Note: every value here is a machine-learned estimate of the named method's result; none was calculated or measured. Some random noise has been added.

For Al(001) deposited over 3.3e14 Cl atoms per square centimetre on orthorhombic perovskite-type LaScO3(100) (remark: this method failed a lab check: a work of adhesion's change between two substrates), we find the surrogate r2SCAN+rVV10 relaxed work of adhesion to be about 1.23 J/m2.
The surrogate HSE06 functional places the pair binding energy (positive = bound) for neutral defects for a vacancy of Al next to interstitial O in zinc-blende AlAs (F-43m) at 1.98 eV.
Evaluating the binding energy (positive if they attract) (between neutral defects) for the N_Ge–W_i complex in zinc blende Si0.5Ge0.5 (F-43m, No. 216, ordered alloy) with surrogate HSE06 gives 2.6 eV.
As for a vacancy of O next to Ag on Al's site in rhombohedral LaAlO3 (R-3c), the pair binding energy (neutral pair from neutral constituents, > 0 is attractive) with surrogate HSE06 comes out at 6.9 eV.
Going by surrogate HSE06, the interstitial trapping energy (energy before capture minus energy after, neutral charge states throughout) for the S3V complex in diamond cubic silicon (Fd-3m, cubic) after capturing the Ni interstitial should be about 1.4 eV.
The surrogate r²SCAN value of the best-site segregation energy for the Nb_i defect at the buried interface of Sb-covered Ge(001) (remark: an idealized interface) is -2.1 eV.
Property: pairing energy for neutral defects (positive if bound); system: interstitial B next to interstitial Cr in beta-Si3N4 (P63/m); surrogate HSE06 value: 2.7 eV.
[surrogate r²SCAN] The work of separation (relaxed, with the impurity staying on whichever surface gives the lower energy) for the Bi(0001)-on-fluorite-type CoSi2(111) interface carrying Zr at a coverage of 1.29 ML (remark: not checked against measurements) is about 2.0 J/m2.
The short answer is that the surrogate r²SCAN energy of segregation (dopant at the optimal interface site minus dopant in the semiconductor) for Al on the Si sublattice at the interface that Si(001) forms with Os (remark: an idealized interface) is -1.8 eV.
Note that the surrogate HSE06 E_b (neutral pair from neutral constituents, isolated defects minus complex) for the complex formed by Ni at the W position and Mo in an interstitial position (Ni_W–Mo_i) in 2H-WSe2 is 3.4 eV.
For a substitutional S atom at the SiGe(001) face beneath a layer of Ti2In5 (relaxed from COD 7222709) (remark: an idealized interface), the surrogate r²SCAN dopant segregation energy is -3.08 eV.
The surrogate r²SCAN prediction for the segregation energy per dopant atom of PdGe on Si(001) with substitutional Al at the interface (remark: an idealized interface) is -0.95 eV.
System: the Sn(100)/scheelite-type HfGeO4(001) boundary decorated with 1.20 ML of O (remark: not checked against measurements); functional: surrogate r²SCAN; work of separation: 0.7 J/m2.
